La₆Ga₁₂FeNiIr₉O₃ (Amm2) | ML-DFT-r2SCAN | minimum Drude plasma frequency over polarization directions 1.42 eV